# A fitted model's guesses (not first-principles results)

We ran ML-DFT-r2SCAN on F$_{6}$LiTa in P4$_{2}$/mcm, #132 and found that its mean electron effective mass is 17 electron masses.
When Bi$_{2}$K$_{4}$S$_{5}$ in Pnma, #62 is calculated with ML-r²SCAN+rVV10, the mean electron effective mass is 1.0 electron masses.
When LuHfO3Br in P21/c is calculated with ML-DFT-r2SCAN, the mean electron effective mass is 1.6 electron masses.
When ordered Rb$_{0.25}$K$_{0.5}$Li$_{0.25}$Br in Cmcm, #63 is calculated with ML-r²SCAN+rVV10, the mean electron effective mass is 0.4 electron masses.
When Ag$_{3}$As$_{2}$CsRb$_{2}$ in P6$_{3}$/m, #176 is calculated with ML-r²SCAN+rVV10, the mean electron effective mass is 0.3 electron masses.
We ran ML-r²SCAN+U on NaHgF4 in I41md and found that its mean electron effective mass is 14 electron masses.
We ran ML-r²SCAN+U on PbScO(BO3) in C2 and found that its mean electron effective mass is 1.0 electron masses.
When GaMoO$_{12}$PSbV$_{2}$ in P-1, #2 is calculated with ML-r²SCAN+U, the mean electron effective mass is 9 electron masses.
We ran ML-r²SCAN+U on Li$_{6}$O$_{7}$Pd$_{2}$ in P-1, #2 and found that its mean electron effective mass is 2.1 electron masses.
When AsCa$_{6}$Cl$_{3}$Sb$_{2}$ in C2/m, #12 is calculated with ML-r²SCAN+rVV10, the mean electron effective mass is 0.5 electron masses.
We ran ML-DFT-r2SCAN on C$_{7}$H$_{13}$N$_{3}$ in P-1, #2 and found that its mean electron effective mass is 3 electron masses.
When F$_{3}$N$_{3}$Ni$_{4}$O$_{6}$Zn$_{8}$ in P2$_{1}$/m, #11 is calculated with ML-DFT-r2SCAN, the mean electron effective mass is 0.4 electron masses.
We ran ML-r²SCAN+U on LaO$_{6}$SbV in P-3, #147 and found that its mean electron effective mass is 10 electron masses.
When La$_{3}$Te$_{6}$Y in Pnnm, #58 is calculated with ML-r²SCAN+rVV10, the mean electron effective mass is 0.5 electron masses.
We ran ML-r²SCAN+rVV10 on RuSiTe$_{3}$ in R-3, #148 and found that its mean electron effective mass is 0.5 electron masses.
We ran ML-r²SCAN+U on Na$_{6}$NiO$_{4}$ in Cmc2$_{1}$, #36 and found that its mean electron effective mass is 4 electron masses.
When Li2Ba4MgIrO6F6 in I4/mmm is calculated with ML-r²SCAN+rVV10, the mean electron effective mass is 4 electron masses.
We ran ML-r²SCAN+rVV10 on Sr3BeSn3Te6Se in C2/m and found that its mean electron effective mass is 0.3 electron masses.
We ran ML-DFT-r2SCAN on As$_{2}$Ba$_{3}$O$_{8}$ in P2$_{1}$/c, #14 and found that its mean electron effective mass is 0.5 electron masses.
When CrEr$_{3}$In$_{2}$MgS$_{10}$ in Imma, #74 is calculated with ML-DFT-r2SCAN, the mean electron effective mass is 0.7 electron masses.
When Sn15H9VO2 in P-1 is calculated with ML-r²SCAN+rVV10, the mean electron effective mass is 1.0 electron masses.
When C$_{14}$H$_{20}$O$_{3}$S in C2, #5 is calculated with ML-r²SCAN+rVV10, the mean electron effective mass is 6 electron masses.
We ran ML-DFT-r2SCAN on LaNaO$_{6}$SrTe in P2$_{1}$/m, #11 and found that its mean electron effective mass is 0.7 electron masses.
We ran ML-DFT-r2SCAN on As$_{10}$Cu$_{2}$O$_{12}$Pd$_{3}$S$_{8}$ in P3, #143 and found that its mean electron effective mass is 3 electron masses.
We ran ML-DFT-r2SCAN on BClK$_{4}$N$_{2}$ in P2$_{1}$/m, #11 and found that its mean electron effective mass is 0.5 electron masses.
We ran ML-DFT-r2SCAN on Cu$_{2}$O$_{21}$Sc$_{4}$V$_{4}$Zr in Cm, #8 and found that its mean electron effective mass is 12 electron masses.
When Ac$_{2}$S$_{2}$Te$_{3}$Zn$_{2}$ in P-4m2, #115 is calculated with ML-r²SCAN+rVV10, the mean electron effective mass is 0.3 electron masses.
We ran ML-r²SCAN+rVV10 on AlBr$_{4}$Cs in P2$_{1}$/c, #14 and found that its mean electron effective mass is 0.4 electron masses.
When CrFrP$_{2}$S$_{7}$ in C2, #5 is calculated with ML-r²SCAN+rVV10, the mean electron effective mass is 5 electron masses.
When LaYMgO4 in Cmcm is calculated with ML-DFT-r2SCAN, the mean electron effective mass is 0.7 electron masses.
When Br$_{3}$IPdRb$_{2}$ in Amm2, #38 is calculated with ML-r²SCAN+rVV10, the mean electron effective mass is 0.8 electron masses.
When AsMgPSi in I2$_{1}$2$_{1}$2$_{1}$, #24 is calculated with ML-r²SCAN+rVV10, the mean electron effective mass is 0.3 electron masses.